a-Hf$_{0.6}$Zr$_{0.4}$O$_2$ on single-layer WSe$_2$ was studied in ML-r2SCAN with hybrid band edges (remark: a learned potential made the glass; this method failed a lab check), where its ΔE$_c$ (barrier for electrons) equals 1.31 eV.
rhombohedral Na$_4$MgU$_3$N$_8$ [R$\bar{3}$m] was studied in ML-r2SCAN, where its formation energy equals -1.12 eV atom⁻¹.
Within ML-r2SCAN+rVV10, Ti$_3$B$_4$(001) [Immm] on top of PbTiO$_3$(100) [Pm$\bar{3}$m] (remark: this method failed a lab check) is found to have a work of separation W$_{sep}$ of 3.14 J/m².
Within ML-r2SCAN, monoclinic La$_2$RhZnGa [P2$_1$/m] is found to have a plasma energy ħω_p of 2.71 eV.
Within ML-HSE06, Cu on Ba's site in BaCuScS3 [Cmcm] (remark: further charges may be stable) is found to have an acceptor ionization energy (0/1-) of 0.00 eV.
monoclinic NpSe$_2$S [P2$_1$/m] was studied in ML-r2SCAN+rVV10, where its r2SCAN-BTE orientationally averaged lattice thermal conductivity at 300 K in the isotopically pure limit equals 2.57 W/mK.
Within ML-r2SCAN with HSE06 band edges, interstitial H (H$_{\mathrm{i}}$) in orthorhombic RbNa$_2$BO$_3$ [Pmmn] (in the growth limit that most favours this defect) (remark: further charges may be stable) is found to have a formation energy for E$_F$ in the middle of the band gap of 1.55 eV.
an orthorhombic Hf$_2$BC(010) slab [Cmcm] was studied in ML-r2SCAN, where its specific surface energy equals 2.05 J/m².
As$_2$Te$_3$(100) [C2/m] on top of SrAgP(0001) [P6$_3$/mmc] was studied in ML-r2SCAN+rVV10 (remark: this method failed a lab check), where its work of separation W$_{sep}$ equals 0.82 J/m².
a GaAs$_{0.625}$P$_{0.1875}$Sb$_{0.1875}$/GaAs heterostructure, strained to Ge (110) was studied in ML-HSE06 + SOC (remark: this method failed a lab check), where its VBM of the first layer relative to the second layer equals 0.21 eV.
Within ML-r2SCAN, cubic Hf$_2$Si$_5$Be$_2$In [F$\bar{4}$3m] is found to have a formation energy of -0.17 eV atom⁻¹.
TiIr$_3$(100) [Pm$\bar{3}$m] on top of AgGaS$_2$(110) [I$\bar{4}$2d] was studied in ML-r2SCAN+rVV10 (remark: this method failed a lab check), where its work of separation W$_{sep}$ equals 2.72 J/m².
Within ML-HSE06, monoclinic K$_2$Li$_2$SnBr$_6$ [C2/m] is found to have a predicted E$_g$ of 3.81 eV.
The (101) surface of MgZn2BeS4 [I-42m] (from the bulk band edges) was studied in ML-HSE06, where its ionisation energy equals 7.00 eV.
ZnSnF$_6$(01$\bar{1}$2) [R$\bar{3}$] on top of ScAlN$_2$(010) [Pmc2$_1$] [wurtzite (10-10)] was studied in ML-r2SCAN+rVV10 (remark: this method failed a lab check), where its work of separation W$_{sep}$ equals 1.74 J/m².
Within ML-r2SCAN+rVV10 with HSE06 band edges, the Ti$_3$C$_2$Cl$_2$/single-layer GaSe junction (remark: this method failed a lab check) is found to have an n-type SBH of 1.24 eV.
the TaAl$_3$/6H-SiC(0001) interface was studied in ML-r2SCAN, where its γ$_{int}$ equals 1.74 J/m².
Within ML-HSE06+D3, monoclinic Cs$_2$MgScBSe$_3$S$_4$ [P2$_1$] is found to have a predicted E$_g$ of 2.65 eV.
Within ML-r2SCAN, KLi4Pd3F12 [C2/m] is found to have a formation energy of -2.31 eV atom⁻¹.
monoclinic CsK$_2$InPt$_2$Au$_4$ [C2/c] was studied in ML-r2SCAN+rVV10, where its plasma energy ħω_p equals 2.68 eV.
Within an ML model of the study of adsorption in HSE06+D4 (starting from r2SCAN's structures), an orthorhombic V$_4$BCo$_2$(130) slab [Cmcm] is found to have an energy of adsorption of chlorine from D4-corrected HSE06 of -2.71 eV.
Within ML-r2SCAN, Pd$_3$Hf/a-HfO$_2$, interfacial oxygen 2 nm⁻² (remark: a learned potential made the glass; this method failed a lab check) is found to have an EWF of 4.38 eV.
the NbRh/AlGaAs$_2$(110) interface was studied in ML-r2SCAN with HSE06 band edges (remark: this method failed a lab check), where its n-type SBH equals 0.82 eV.
rhombohedral TlErTe$_2$ [R$\bar{3}$m] was studied in ML-r2SCAN+rVV10 (remark: without LO-TO splitting), where its highest phonon wavenumber at q = 0 (without LO–TO splitting) equals 141 cm-1.
a Zn$_{0.25}$Cd$_{0.5625}$Mg$_{0.1875}$Se/Al$_{0.0625}$Ga$_{0.9375}$As$_{0.4375}$Sb$_{0.5625}$ heterostructure, strained to InP (001) was studied in ML-HSE06 + SOC (remark: this method failed a lab check), where its CBM of the second layer relative to the first layer equals 0.32 eV.
The Pd–Al antisite pair in tetragonal YPd$_2$Al$_2$ [I4/mmm] (charge: 0) was studied in ML-r2SCAN, where its formation energy of a pair of neighbouring anti-site defects equals 1.05 eV.
a-SiO$_2$/(Ac,Ce)O$_x$/a-HfO$_2$ (Ac:Ce = 75:25 in the interlayer) was studied in ML-r2SCAN (remark: a learned potential made the glass; this method failed a lab check; the HfO2 is largely crystalline), where its threshold voltage shift equals -0.563 V.
hexagonal TaNb$_2$AlB$_8$ [P6/mmm] was studied in ML-r2SCAN, where its formation energy equals -0.54 eV atom⁻¹.
monoclinic MgIn$_2$GeN$_4$ [Pc] (T = 300 K) was studied in ML-r2SCAN, where its isotopically pure lattice thermal conductivity equals 46 W/mK.
Within ML-r2SCAN, largely disordered Zr$_3$Al/a-Al$_2$O$_3$, interfacial oxygen 2 nm⁻² (remark: a learned potential made the glass; this method failed a lab check) is found to have an EWF of 3.62 eV.
amorphous B$_2$O$_3$-TiO$_2$-Ta$_2$O$_5$ (33.8 mol% B$_2$O$_3$ and 10.1 mol% Ta$_2$O$_5$, balance TiO$_2$) was studied in ML-r2SCAN (remark: a learned potential made the glass), where its static relative permittivity ε$_r$ equals 12.6.
trigonal BaCa$_4$Mg$_2$ZnN$_2$ [P3m1] was studied in ML-r2SCAN+rVV10, where its incompressibility equals 35.2 GPa.